Ga2AlPSe3 [Cm], (010) surface, from the bulk band edges; ML-DFT-HSE06; E_vac − E_VBM 5.79 eV
CoO10P2Y2 [P2_1/c, #14]; ML-r²SCAN+U (remark: without LO-TO splitting); top zone-centre optical mode 1134 cm^-1
Cu3I6Tm [P-31m, #162], interstitial chlorine; an ML model of the study of a defect (r²SCAN+rVV10, against HSE06's band edges) (remark: further charges may be stable); defect formation energy at mid-gap under the most favorable growth conditions 1.07 eV
RbPtUS3 [Pmc21]; ML-DFT-HSE06; estimated electronic band gap 0.90 eV
MgAl2O4(111) contacted by Cu(111), lattice match 2; ML-r²SCAN+rVV10 with HSE06 band edges (remark: this method failed a lab check); n-type Schottky barrier 3.66 eV
amorphous Si81Ni19 oxynitride with 6% N; ML-r²SCAN+rVV10 (remark: a learned potential made the glass); gravimetric density 2.59 g cm⁻³
indium aluminum zinc tungsten oxide glass (Al/(In+Al+Zn+W) = 0.25, Zn/(In+Al+Zn+W) = 0.16, W/(In+Al+Zn+W) = 0.1); ML-r²SCAN+rVV10 (remark: a learned potential made the glass); gravimetric density 6.00 g cm⁻³
As3Ge2Si [C2/m, #12], praseodymium substituting for arsenic, growth conditions giving the lowest defect formation energy; ML-r²SCAN+rVV10 with HSE06 band edges (remark: further charges may be stable); formation energy with the Fermi level at midgap 2.76 eV
ZnAl2Se4(100)/LaOF(100), lattice match 2; ML-r²SCAN+rVV10 with HSE06 band edges; valence-band offset (film minus the substrate) -1.28 eV
Br3PSr3 [I4_132, #214]; ML-r²SCAN+rVV10; K0 26.6 GPa
AlF18Ga4In [R-3m, #166]; ML-DFT-r2SCAN; electron effective mass m* 0.56 mₑ
SrAu2Ga [Pnma], (102) surface; ML-DFT-r2SCAN; work function φ 3.23 eV